Learned estimates of DFT results for real and hypothetical materials (not calculations).

* potassium indium antimonide (K3InSb2) (space group Ibam), (110) facet: ML-r2SCAN+rVV10 surface energy γ 0.30 J/m^2
* Sr0.44Si0.33Hf0.23Ox glass: ML-r2SCAN (remark: a learned potential made the glass) static dielectric constant 11.1
* Cs3KIn8Sb8 (space group P63/mmc): ML-r2SCAN+rVV10 predicted band-gap energy 0.12 eV
* CsBeVS3 (space group R3m): ML-r2SCAN compression modulus 50.4 GPa
* Mn-Ru-Zn compound MnRu2Zn (space group Fm-3m): ML-r2SCAN predicted band-gap energy 0.00 eV
* Ba2CePdO6 (space group Fm-3m), (111) surface, from the bulk band edges: ML-r2SCAN ionisation energy 4.61 eV
* ruthenium dioxide (101)/aluminum(111) interface: ML-r2SCAN+rVV10 (remark: this method failed a lab check) separation work 3.49 J/m^2
* ordered YMg0.5Zn0.5Cu3Te4 (space group P-4m2): ML-HSEsol low-frequency dielectric constant 11.8